Machine-learning estimates (not first-principles results).

When β-In0.5Ga1.5O3/β-Al0.5In0.5GaO3 on β-In0.25Ga1.75O3(−201) is calculated with an ML model of a dielectric-dependent hybrid + SOC (remark: this method failed a lab check), the conduction band step from β-In0.5Ga1.5O3 to β-Al0.5In0.5GaO3 is 0.3 eV.
We ran an ML model of a dielectric-dependent hybrid + SOC on the La0.5Bi0.5Ga0.5Sc0.5O3/CaSnO3 interface, (001) orientation, at the in-plane lattice constant of NaTa0.25Nb0.75O3 (remark: this method failed a lab check) and found that its conduction band step from La0.5Bi0.5Ga0.5Sc0.5O3 to CaSnO3 is -0.3 eV.
When the PbSnO3/SrxPb1−xZrO3 (x = 0.5) interface, (001) orientation, at the in-plane lattice constant of BaSn0.75Ti0.25O3 is calculated with an ML model of a dielectric-dependent hybrid + SOC (remark: this method failed a lab check), the conduction band step from PbSnO3 to Sr0.5Pb0.5ZrO3 is 1.7 eV.
When the AgNbO3/AgSbO3 interface, (001) orientation, at the in-plane lattice constant of LaAl0.75Sc0.25O3 is calculated with an ML model of a dielectric-dependent hybrid + SOC (remark: this method failed a lab check), the conduction band step from AgNbO3 to AgSbO3 is -1.2 eV.
When SrSnO3/K0.5Na0.5SbO3 on AgTaO3(001) is calculated with an ML model of a dielectric-dependent hybrid + SOC (remark: this method failed a lab check), the conduction band step from SrSnO3 to K0.5Na0.5SbO3 is -2.4 eV.
When the β-Al0.5In0.25Ga1.25O3/β-AlxIn1−xGaO3 (x = 0.5) interface, (010) orientation, at the in-plane lattice constant of β-In0.25Ga1.75O3 is calculated with an ML model of a dielectric-dependent hybrid + SOC (remark: this method failed a lab check), the conduction band step from β-Al0.5In0.25Ga1.25O3 to β-Al0.5In0.5GaO3 is -0.3 eV.
We ran an ML model of a dielectric-dependent hybrid + SOC on the LaxY1−xScO3 (x = 0.5)/BiGaO3 interface, (001) orientation, at the in-plane lattice constant of LSAT (remark: this method failed a lab check) and found that its conduction band step from La0.5Y0.5ScO3 to BiGaO3 is -2.1 eV.
When KNb0.25Sb0.75O3/KNbO3 on LaScO3(001) is calculated with an ML model of a dielectric-dependent hybrid + SOC (remark: this method failed a lab check), the conduction band step from KNb0.25Sb0.75O3 to KNbO3 is 0.5 eV.
When K0.5Ag0.5SbO3/KTaO3 on AgNbO3(001) is calculated with an ML model of a dielectric-dependent hybrid + SOC (remark: this method failed a lab check), the conduction band step from K0.5Ag0.5SbO3 to KTaO3 is 2.1 eV.
We ran an ML model of a dielectric-dependent hybrid + SOC on the Ba0.5Ca0.5Zr0.25Sn0.75O3/LaAlxY1−xO3 (x = 0.5) interface, (001) orientation, at the in-plane lattice constant of Ba0.5Pb0.5TiO3 (remark: this method failed a lab check) and found that its conduction band step from Ba0.5Ca0.5Zr0.25Sn0.75O3 to LaAl0.5Y0.5O3 is 2.1 eV.
When the LaYO3/LaGaxSc1−xO3 (x = 0.75) interface, (001) orientation, at the in-plane lattice constant of LaScO3 is calculated with an ML model of a dielectric-dependent hybrid + SOC (remark: this method failed a lab check), the conduction band step from LaYO3 to LaGa0.75Sc0.25O3 is -0.7 eV.
When the PbZrO3/AgTaO3 interface, (001) orientation, at the in-plane lattice constant of SrTiO3 is calculated with an ML model of a dielectric-dependent hybrid + SOC (remark: this method failed a lab check), the conduction band step from PbZrO3 to AgTaO3 is -0.3 eV.
We ran an ML model of a dielectric-dependent hybrid + SOC on the SrxCa1−xSnO3 (x = 0.5)/SrZrxTi1−xO3 (x = 0.25) interface, (001) orientation, at the in-plane lattice constant of KTa0.5Sb0.5O3 (remark: this method failed a lab check) and found that its conduction band step from Sr0.5Ca0.5SnO3 to SrZr0.25Ti0.75O3 is -0.3 eV.
We ran an ML model of a dielectric-dependent hybrid + SOC on the β-(InxGa1−x)2O3 (x = 0.25)/β-Al1.25In0.25Ga0.5O3 interface, (010) orientation, at the in-plane lattice constant of β-Ga2O3 (remark: this method failed a lab check) and found that its conduction band step from β-In0.5Ga1.5O3 to β-Al1.25In0.25Ga0.5O3 is 1.3 eV.
We ran an ML model of a dielectric-dependent hybrid + SOC on β-Al0.5Ga1.5O3/β-Al1.5In0.5O3 on β-Al1.25In0.25Ga0.5O3(010) (remark: this method failed a lab check) and found that its conduction band step from β-Al0.5Ga1.5O3 to β-Al1.5In0.5O3 is 0.3 eV.
We ran an ML model of a dielectric-dependent hybrid + SOC on BaSnO3/LaLu0.75Y0.25O3 on LaScO3(001) (remark: this method failed a lab check) and found that its conduction band step from BaSnO3 to LaLu0.75Y0.25O3 is 3.9 eV.
We ran an ML model of a dielectric-dependent hybrid + SOC on the β-(InxGa1−x)2O3 (x = 0.125)/β-Al1.25In0.25Ga0.5O3 interface, (−201) orientation, at the in-plane lattice constant of β-Al1.25Y0.25Ga0.5O3 (remark: this method failed a lab check) and found that its conduction band step from β-In0.25Ga1.75O3 to β-Al1.25In0.25Ga0.5O3 is 0.9 eV.
We ran an ML model of a dielectric-dependent hybrid + SOC on the β-AlInxGa1−xO3 (x = 0.25)/β-(InxGa1−x)2O3 (x = 0.25) interface, (−201) orientation, at the in-plane lattice constant of β-Al0.75In0.5Ga0.75O3 (remark: this method failed a lab check) and found that its conduction band step from β-AlIn0.25Ga0.75O3 to β-In0.5Ga1.5O3 is -0.7 eV.
We ran an ML model of a dielectric-dependent hybrid + SOC on the LaScO3/PbTiO3 interface, (001) orientation, at the in-plane lattice constant of SrTiO3 (remark: this method failed a lab check) and found that its conduction band step from LaScO3 to PbTiO3 is -2.8 eV.
When NaTaO3/LaSc0.5Y0.5O3 on LSAT(001) is calculated with an ML model of a dielectric-dependent hybrid + SOC (remark: this method failed a lab check), the conduction band step from NaTaO3 to LaSc0.5Y0.5O3 is 2.5 eV.
We ran an ML model of a dielectric-dependent hybrid + SOC on the PbSnO3/LaAlxIn1−xO3 (x = 0.5) interface, (001) orientation, at the in-plane lattice constant of SrTiO3 (remark: this method failed a lab check) and found that its conduction band step from PbSnO3 to LaAl0.5In0.5O3 is 2.5 eV.
We ran an ML model of a dielectric-dependent hybrid + SOC on the KNbO3/SrZrxSn1−xO3 (x = 0.75) interface, (001) orientation, at the in-plane lattice constant of NdScO3 (remark: this method failed a lab check) and found that its conduction band step from KNbO3 to SrZr0.75Sn0.25O3 is 2.9 eV.
When β-AlGaO3/β-Al0.5In0.25Ga1.25O3 on β-Al0.75Ga1.25O3(001) is calculated with an ML model of a dielectric-dependent hybrid + SOC (remark: this method failed a lab check), the conduction band step from β-AlGaO3 to β-Al0.5In0.25Ga1.25O3 is -0.8 eV.
We ran an ML model of a dielectric-dependent hybrid + SOC on RbSbO3/BaTiO3 on NaTaO3(001) (remark: this method failed a lab check) and found that its conduction band step from RbSbO3 to BaTiO3 is 2.3 eV.
We ran an ML model of a dielectric-dependent hybrid + SOC on the β-(AlxGa1−x)2O3 (x = 0.25)/β-AlInxGa1−xO3 (x = 0.5) interface, (−201) orientation, at the in-plane lattice constant of β-Al1.5In0.25Ga0.25O3 (remark: this method failed a lab check) and found that its conduction band step from β-Al0.5Ga1.5O3 to β-AlIn0.5Ga0.5O3 is -0.1 eV.
We ran an ML model of a dielectric-dependent hybrid + SOC on the KxNa1−xTaO3 (x = 0.5)/SrZrO3 interface, (001) orientation, at the in-plane lattice constant of Ba0.5Pb0.5Ti0.25Ge0.75O3 (remark: this method failed a lab check) and found that its conduction band step from K0.5Na0.5TaO3 to SrZrO3 is 1.7 eV.
We ran an ML model of a dielectric-dependent hybrid + SOC on the β-Al1.5In0.25Ga0.25O3/β-Al1.25In0.5Ga0.25O3 interface, (001) orientation, at the in-plane lattice constant of β-Al0.5In0.5GaO3 (remark: this method failed a lab check) and found that its conduction band step from β-Al1.5In0.25Ga0.25O3 to β-Al1.25In0.5Ga0.25O3 is -0.3 eV.
We ran an ML model of a dielectric-dependent hybrid + SOC on the BiAlO3/CaTiO3 interface, (001) orientation, at the in-plane lattice constant of LaAlO3 (remark: this method failed a lab check) and found that its conduction band step from BiAlO3 to CaTiO3 is 0.2 eV.
When the BaxSr1−xHfO3 (x = 0.5)/CaSnO3 interface, (001) orientation, at the in-plane lattice constant of NdGaO3 is calculated with an ML model of a dielectric-dependent hybrid + SOC (remark: this method failed a lab check), the conduction band step from Ba0.5Sr0.5HfO3 to CaSnO3 is -1.1 eV.
When the CaZrO3/BaHfxSn1−xO3 (x = 0.5) interface, (001) orientation, at the in-plane lattice constant of Sr0.5Pb0.5SnO3 is calculated with an ML model of a dielectric-dependent hybrid + SOC (remark: this method failed a lab check), the conduction band step from CaZrO3 to BaHf0.5Sn0.5O3 is 0.6 eV.
We ran an ML model of a dielectric-dependent hybrid + SOC on La0.5Y0.5InO3/KNbO3 on LaInO3(001) (remark: this method failed a lab check) and found that its conduction band step from La0.5Y0.5InO3 to KNbO3 is -1.8 eV.
We ran an ML model of a dielectric-dependent hybrid + SOC on the La0.5Y0.5Al0.5In0.5O3/NaTaO3 interface, (001) orientation, at the in-plane lattice constant of SrTiO3 (remark: this method failed a lab check) and found that its conduction band step from La0.5Y0.5Al0.5In0.5O3 to NaTaO3 is -2.2 eV.